| crystal | space group | case | theory | remark | result |
|---|---|---|---|---|---|
| MgFe2O3 | Pmmn | (001)-oriented surface, from the bulk band edges | ML-DFT-r2SCAN | - | ionization potential 3.5 eV |
| TlTmW2O8 | C2/c | - | ML-DFT-r2SCAN | without LO-TO splitting | top zone-centre optical mode 931 cm^-1 |
| Na5P3O10 | C2/c | (110) surface, from the bulk band edges | ML-DFT-r2SCAN | - | ionization potential 6.3 eV |
| V2Sr4O9 | P21 | - | ML-DFT-r2SCAN | - | CBM effective mass 19 m_e |